Machine-learning estimates for possibly hypothetical materials (not simulated directly).

crystal  method  remark  valence band discontinuity ΔE_v (positive if higher in AlN) [eV]
AlN–Zn0.875Cd0.125O heterointerface on Al0.3125Ga0.6875N(0001)  ML-HSE06+SOC  this method failed a lab check  -0.76